Y4Ba3Ge16(101) (#123) by ML-DFT-PBEsol -> E_vac − E_F 3.69 eV